These calculated values have been blurred a little, so none is exact.

The Ec(MgS0.625Se0.375) - Ec(In0.4375Ga0.5625As) for the In0.4375Ga0.5625As–MgS0.625Se0.375 heterointerface on InP(110) (remark: this method failed a lab check: barrier for electrons), according to approximate HSE06 + spin-orbit coupling, is 1.0 eV.
Approximate hybrid DFT (HSE06) predicts the (+1/0) donor level above the valence band for Mo on W's site next to interstitial H in 2H-WSe2 (P63/mmc) to be about 1.07 eV.
Entry for Sn for Si in the film (site 12, with 8 Ti and 1 Si as neighbours) at a contact of amorphous Ti0.62Si0.38 on Si, sample 1: approximate r²SCAN (VASP, relaxed, spin orbit: False) segregation energy E_seg from the bulk = 1.1 eV.
For Ca_Al-La_Al in α-Al2O3, the (0/-1) acceptor level above the valence band at the approximate PBE0 level of theory is about 1.91 eV.
Approximate DFT (r2SCAN) puts the solute-vacancy binding energy (positive = attractive) for vacancy-mediated Mg diffusion on the W sublattice in W at 0.20 eV.
For the Ev(In0.9375Ga0.0625P) - Ev(In0.5625Al0.4375As0.75P0.25) of In0.9375Ga0.0625P/In0.5625Al0.4375As0.75P0.25 on In0.5Ga0.5As(001), approximate HSE06 + spin-orbit coupling yields -0.08 eV.
With exchange and correlation described by approximate r²SCAN+rVV10 with HSE06 band edges, the Ec(CaI2) - Ec(InGaP2) for P-3m1 CaI2(0001) on P-4m2 InGaP2(100) [zincblende (110)] is about 0.9 eV.
Entry for vacancy-mediated Mo diffusion on the Ir sublattice in Ir: approximate DFT (r2SCAN) monovacancy formation energy = about 1.55 eV.
The grain boundary segregation energy per defect that approximate DFT (r2SCAN) assigns to a Σ19(116) grain boundary in Cu with C in hole 1 and C in hole 3 and C for its roomy atom is about -0.8 eV.
[approximate r²SCAN (VASP, relaxed, spin orbit: False)] The segregation energy E_seg from the bulk for B for Si in plane 2 (site 4, with 1 Hf and 4 Si as neighbours) at a contact of amorphous Hf0.50Si0.50 on Si, sample 1 is -0.79 eV.
Entry for Sb_Sn-V_Sn in rutile SnO2 (P4_2/mnm, #136) (remark: the host may rearrange around Sb_Sn–v_Sn(0); Sb_Sn–v_Sn can rearrange into a lower defect; v_Sn(0) can rearrange into a lower defect; the host may rearrange around v_Sn(0); v_Sn can rearrange into a lower defect): approximate hybrid DFT (HSE06) complex binding energy for neutral pair from neutral constituents (positive means attraction) = 2.2 eV.
Checked the approximate DFT (r2SCAN) segregation energy from bulk Ge for an interfacial B_Ge or B_Si defect in the Ge/Si(001) heterostructure (incorporated dose: 1.69x10^14 at/cm2) and got 0.16 eV.
With the approximate DFT (r2SCAN) functional, the (0/-1) acceptor level above the valence band for Si_Hf-Ta_Hf in m-HfO2 works out to 4.1 eV.
The value we adopt for the approximate HSE06 + spin-orbit coupling Ec(In0.6875Al0.3125As) - Ec(InAs0.875Sb0.125) of InAs0.875Sb0.125/In0.6875Al0.3125As on GaSb(001) is 0.4 eV.
In the approximate DFT (r2SCAN) description of vacancy-mediated Ru diffusion on the Ti sublattice in hcp Ti (P6_3/mmc, #194), the Ea for diffusion is 2.95 eV.
The approximate DFT (r2SCAN) functional places the solute-vacancy binding energy (positive = attractive) for vacancy-mediated W diffusion on the Mo sublattice in Mo at about -0.02 eV.
